Machine-learning estimates, not calculations

Crystal  Functional  Remark  Ideal work of separation (W_sep) [J m-2]
cubic Ir(110) covered by tetragonal Hf2Si(001)  ML-estimated r2SCAN+rVV10  -  6.02
TiO2(101) (I41/amd) covered by trigonal HfS2(0001)  ML-estimated r2SCAN+rVV10  -  0.27
cubic InP(110) covered by monoclinic CuAl(001)  ML-estimated r2SCAN+rVV10  this method failed a lab check: work of separation  1.82
Fm-3m Co2MnGe(111) on P-6m2 TaN(10-10)  ML-estimated r2SCAN+rVV10  -  3.03
trigonal CaZn2As2(10-11) covered by tetragonal Fe2B(211)  ML-estimated r2SCAN+rVV10  this method failed a lab check: work of separation  1.29
trigonal SrMg2Sb2(0001) covered by hexagonal Sc5Ge3(10-11)  ML-estimated r2SCAN+rVV10  this method failed a lab check: work of separation  1.3
tetragonal CoPt(100) covered by antifluorite Rh2P(100)  ML-estimated r2SCAN+rVV10  -  4.22
cubic SrPd2(100) covered by cubic Ba3SnO(100)  ML-estimated r2SCAN+rVV10  -  2.2